# Estimates from a network trained on simulations for possibly hypothetical materials (not first-principles results)

[ML-r²SCAN with HSE06's shift] melt-quenched amorphous As₁₄Ge₁₈Sb₂₂Te₄₆ (remark: a learned potential made the glass; this method failed a lab check): predicted E_Tauc = 0.5 eV
[ML-r²SCAN with HSE06's shift] melt-quenched amorphous Al₀.₄₅La₀.₄₁Nb₀.₁₄O₁.₆₄ (remark: a learned potential made the glass; this method failed a lab check): predicted E_Tauc = 4.8 eV